non-crystalline SiTaYOxNy (Si:Ta:Y = 48:30:22, O:N = 71:29) was studied in ML-HSE06 (remark: a learned potential made the glass), where its estimated bandgap energy with band tails included equals 3.8 eV. a-Ga0.82Ge0.18 was studied in ML-HSE06 (remark: a learned potential made the glass), where its estimated band gap Eg excluding band-tail states equals 1.9 eV. non-crystalline Ti0.63Si0.37O2 was studied in ML-HSE06 (remark: a learned potential made the glass), where its estimated bandgap energy with band tails included equals 4.2 eV. amorphous Si93Al7 oxynitride with 7% N was studied in ML-HSE06 (remark: a learned potential made the glass), where its estimated bandgap energy with band tails included equals 5.5 eV. non-crystalline TaSiOxNy (Ta:Si = 69:31, O:N = 88:12) was studied in ML-r2SCAN (remark: a learned potential made the glass), where its estimated bandgap energy with band tails included equals 3.0 eV. amorphous Si52Al43Ti5 oxynitride with 32% N was studied in ML-r2SCAN (remark: a learned potential made the glass), where its estimated bandgap energy with band tails included equals 2.4 eV. non-crystalline Ga0.36Si0.08Sb0.56 was studied in ML-r2SCAN+D3 (remark: a learned potential made the glass), where its estimated band gap Eg excluding band-tail states equals 1.2 eV. Within ML-HSE06, non-crystalline Ge–Se (75 at.% Ge and 25 at.% Se) (remark: a learned potential made the glass) is found to have an estimated band gap Eg excluding band-tail states of 1.5 eV.